Machine-learning estimates for real and hypothetical materials

Within ML-DFT (r2SCAN), NaCaAs (space group P4/nmm) (remark: without LO-TO splitting) is found to have a maximum zone-center phonon frequency (no LO-TO splitting) of 243 cm⁻¹.
Na5Y4Sn4O16F (space group I-4) was studied in ML-DFT (r2SCAN) (remark: without LO-TO splitting), where its maximum zone-center phonon frequency (no LO-TO splitting) equals 707 cm⁻¹.